A fitted model's guesses for real and hypothetical materials:

the BaHf$_{x}$Ge$_{1-x}$O$_{3}$ (x = 0.75)/LaSc$_{x}$Y$_{1-x}$O$_{3}$ (x = 0.75) heterojunction, pseudomorphic on Ba$_{0.5}$Pb$_{0.5}$ZrO$_{3}$(001) was studied in an ML model of a dielectric-dependent hybrid with spin–orbit coupling (remark: this method failed a lab check), where its conduction band step from BaHf$_{0.75}$Ge$_{0.25}$O$_{3}$ to LaSc$_{0.75}$Y$_{0.25}$O$_{3}$ equals 0.7 eV. Aluminum-site vanadium in aluminum(III) oxide (#167) was studied in ML-PBE0 (remark: further charges may be stable), where its (0/-) defect level above the top of the valence band equals 5.3 eV.